Predictions of a model fitted to DFT (not calculations).

compound; space group; method; shear modulus μ [GPa]
Cs₂F₉Fe₂Rb; Cm, #8; ML-r2SCAN; 15.8
Al₂O₅Te; P1, #1; ML-r2SCAN+rVV10; 51